Values estimated by a neural network:

interface between Y2C and AlGaN2(10-10) by ML-r2SCAN with HSE06 band edges (remark: this method failed a lab check) -> electron barrier 1.76 eV